the In$_x$Ga$_{1-x}$As (x = 0.875)/In$_{0.8125}$Al$_{0.1875}$As$_{0.875}$Sb$_{0.125}$ heterojunction (substrate: InP(001)) was studied in ML-HSE06+SOC (remark: this method failed a lab check), where its barrier height for holes going from In$_{0.875}$Ga$_{0.125}$As to In$_{0.8125}$Al$_{0.1875}$As$_{0.875}$Sb$_{0.125}$ equals -0.1 eV. Within ML-HSE06+SOC, the GaAs$_{1-x}$Sb$_x$ (x = 0.1875)/In$_{0.125}$Ga$_{0.875}$As$_{0.625}$P$_{0.375}$ heterojunction (substrate: Al$_{0.0625}$Ga$_{0.9375}$As(001)) (remark: this method failed a lab check) is found to have a barrier height for holes going from GaAs$_{0.8125}$Sb$_{0.1875}$ to In$_{0.125}$Ga$_{0.875}$As$_{0.625}$P$_{0.375}$ of 0.4 eV. the Al$_{0.9375}$Ga$_{0.0625}$As$_{0.25}$P$_{0.75}$/Al$_{0.375}$Ga$_{0.625}$As$_{0.875}$P$_{0.125}$ heterojunction (substrate: GaP(110)) was studied in ML-HSE06+SOC (remark: this method failed a lab check), where its barrier height for holes going from Al$_{0.9375}$Ga$_{0.0625}$As$_{0.25}$P$_{0.75}$ to Al$_{0.375}$Ga$_{0.625}$As$_{0.875}$P$_{0.125}$ equals -0.8 eV. the GaAs/Al$_{0.625}$Ga$_{0.375}$As$_{0.3125}$Sb$_{0.6875}$ heterojunction (substrate: GaAs(001)) was studied in ML-HSE06+SOC (remark: this method failed a lab check), where its barrier height for holes going from GaAs to Al$_{0.625}$Ga$_{0.375}$As$_{0.3125}$Sb$_{0.6875}$ equals -0.6 eV. Within ML-HSE06+SOC, the AlAs/AlAs$_{1-x}$P$_x$ (x = 0.3125) heterojunction (substrate: GaAs(001)) (remark: this method failed a lab check) is found to have a barrier height for holes going from AlAs to AlAs$_{0.6875}$P$_{0.3125}$ of 0.1 eV. Within ML-HSE06+SOC, the In$_x$Al$_{1-x}$As (x = 0.4375)/InAs$_{1-x}$P$_x$ (x = 0.3125) heterojunction (substrate: In$_{0.375}$Ga$_{0.625}$Sb(001)) (remark: this method failed a lab check) is found to have a barrier height for holes going from In$_{0.4375}$Al$_{0.5625}$As to InAs$_{0.6875}$P$_{0.3125}$ of 0.0 eV. Within ML-HSE06+SOC, the In$_x$Ga$_{1-x}$As (x = 0.9375)/In$_{0.25}$Al$_{0.375}$Ga$_{0.375}$As heterojunction (substrate: GaSb(001)) (remark: this method failed a lab check) is found to have a barrier height for holes going from In$_{0.9375}$Ga$_{0.0625}$As to In$_{0.25}$Al$_{0.375}$Ga$_{0.375}$As of -0.1 eV. the In$_{0.9375}$Ga$_{0.0625}$As$_{0.9375}$Sb$_{0.0625}$/Al$_{0.5}$Ga$_{0.5}$As$_{0.3125}$Sb$_{0.6875}$ heterojunction (substrate: InAs(001)) was studied in ML-HSE06+SOC (remark: this method failed a lab check), where its barrier height for holes going from In$_{0.9375}$Ga$_{0.0625}$As$_{0.9375}$Sb$_{0.0625}$ to Al$_{0.5}$Ga$_{0.5}$As$_{0.3125}$Sb$_{0.6875}$ equals -0.2 eV. In0.75Ga0.25As0.25P0.75/Al0.5Ga0.5As on In0.5Al0.5As(001) was studied in ML-HSE06+SOC (remark: this method failed a lab check), where its barrier height for holes going from In$_{0.75}$Ga$_{0.25}$As$_{0.25}$P$_{0.75}$ to Al$_{0.5}$Ga$_{0.5}$As equals -0.2 eV. Within ML-HSE06+SOC, the MgS$_{1-x}$Se$_x$ (x = 0.6875)/In$_x$Al$_{1-x}$As (x = 0.75) heterojunction (substrate: In$_{0.5}$Al$_{0.5}$As(001)) (remark: this method failed a lab check) is found to have a barrier height for holes going from MgS$_{0.3125}$Se$_{0.6875}$ to In$_{0.75}$Al$_{0.25}$As of -1.9 eV. Si0.09375Ge0.90625/In0.6875Al0.3125P on GaAs(001) was studied in ML-HSE06+SOC (remark: this method failed a lab check), where its barrier height for holes going from Si$_{0.09375}$Ge$_{0.90625}$ to In$_{0.6875}$Al$_{0.3125}$P equals 1.0 eV. Within ML-HSE06+SOC, In0.3125Ga0.6875As/CdS on GaSb(001) (remark: this method failed a lab check) is found to have a barrier height for holes going from In$_{0.3125}$Ga$_{0.6875}$As to CdS of 1.4 eV. In0.0625Al0.875Ga0.0625N/In0.1875Al0.8125N on GaN(0001) was studied in ML-HSE06+SOC (remark: this method failed a lab check), where its barrier height for holes going from In$_{0.0625}$Al$_{0.875}$Ga$_{0.0625}$N to In$_{0.1875}$Al$_{0.8125}$N equals -0.2 eV. the In$_x$Al$_{1-x}$As (x = 0.3125)/InAs heterojunction (substrate: InAs(110)) was studied in ML-HSE06+SOC (remark: this method failed a lab check), where its barrier height for holes going from In$_{0.3125}$Al$_{0.6875}$As to InAs equals -0.1 eV. ZnS0.375Se0.3125Te0.3125/ZnSe0.3125Te0.6875 on InP(110) was studied in ML-HSE06+SOC (remark: this method failed a lab check), where its barrier height for holes going from ZnS$_{0.375}$Se$_{0.3125}$Te$_{0.3125}$ to ZnSe$_{0.3125}$Te$_{0.6875}$ equals -0.3 eV. Within ML-HSE06+SOC, the In$_x$Ga$_{1-x}$Sb (x = 0.3125)/In$_{0.4375}$Ga$_{0.5625}$As$_{0.75}$Sb$_{0.25}$ heterojunction (substrate: InP(001)) (remark: this method failed a lab check) is found to have a barrier height for holes going from In$_{0.3125}$Ga$_{0.6875}$Sb to In$_{0.4375}$Ga$_{0.5625}$As$_{0.75}$Sb$_{0.25}$ of 0.7 eV.